Approximate values from a learned model for real and hypothetical materials (not calculations)

With ML-r2SCAN+U, we obtain for Na$_{2}$Mg(SeO$_{4}$)$_{2}$·2H$_{2}$O [P-1] a hole effective mass of 7.1 m0.